Ca (P63/mmc), dilute Ag solute by ML-r2SCAN+rVV10 -> solution energy E_sol (elemental solute reference) 0.12 eV
wolfram (W), dilute limit of Ru doping by ML-r2SCAN -> solution energy E_sol (elemental solute reference) 0.86 eV
niobium metal (Nb), dilute limit of Mn doping by ML-r2SCAN -> solution energy E_sol (elemental solute reference) 0.19 eV
hexagonal iridium (Ir) (P63/mmc), dilute limit of V doping by ML-r2SCAN -> solution energy E_sol (elemental solute reference) -2.07 eV
hexagonal ruthenium metal (Ru) (P63/mmc), dilute limit of Ta doping by ML-r2SCAN -> solution energy E_sol (elemental solute reference) -0.71 eV
fcc elemental gallium, dilute limit of Y doping by ML-r2SCAN -> solution energy E_sol (elemental solute reference) -1.38 eV
C (P63/mmc), dilute Sr solute by ML-r2SCAN+rVV10 -> solution energy E_sol (elemental solute reference) 7.49 eV
hexagonal zirconium (Zr) (P6/mmm), dilute limit of Ge doping by ML-r2SCAN -> solution energy E_sol (elemental solute reference) -1.08 eV
hexagonal magnesium metal (Mg) (P63/mmc), dilute limit of Se doping by ML-r2SCAN -> solution energy E_sol (elemental solute reference) -0.83 eV
bcc cobalt metal, dilute limit of Al doping by ML-r2SCAN -> solution energy E_sol (elemental solute reference) -1.02 eV
Zn (I4/mmm), dilute Te solute by ML-r2SCAN -> solution energy E_sol (elemental solute reference) 1.09 eV
elemental silver (Ag), dilute limit of Ru doping by ML-r2SCAN -> solution energy E_sol (elemental solute reference) 2.03 eV
hexagonal aluminium (Al) (P63/mmc), dilute limit of Ga doping by ML-r2SCAN -> solution energy E_sol (elemental solute reference) 0.36 eV
Cr (Im-3m), dilute Ga solute by ML-r2SCAN -> solution energy E_sol (elemental solute reference) -0.15 eV
molybdenum (Mo), dilute limit of Ge doping by ML-r2SCAN -> solution energy E_sol (elemental solute reference) -0.04 eV
rhombohedral nickel (Ni) (R-3m), dilute limit of Ag doping by ML-r2SCAN+rVV10 -> solution energy E_sol (elemental solute reference) 1.25 eV
Mn (I-43m), dilute Al solute by ML-r2SCAN -> solution energy E_sol (elemental solute reference) -0.81 eV
tetragonal indium metal (In) (I41/amd), dilute limit of Si doping by ML-r2SCAN -> solution energy E_sol (elemental solute reference) 1.18 eV
monoclinic elemental antimony (Sb) (C2/m), dilute limit of Mn doping by ML-r2SCAN+rVV10 -> solution energy E_sol (elemental solute reference) 0.49 eV
Bi (R-3m), dilute Sn solute by ML-r2SCAN+rVV10 -> solution energy E_sol (elemental solute reference) 0.24 eV
fcc titanium, dilute limit of Ni doping by ML-r2SCAN -> solution energy E_sol (elemental solute reference) 0.00 eV
Si (I41/amd), dilute Ir solute by ML-r2SCAN -> solution energy E_sol (elemental solute reference) -0.96 eV
hexagonal vanadium metal (V) (P63/mmc), dilute limit of Sb doping by ML-r2SCAN+rVV10 -> solution energy E_sol (elemental solute reference) -0.78 eV
Hf (P63/mmc), dilute Ag solute by ML-r2SCAN -> solution energy E_sol (elemental solute reference) 0.45 eV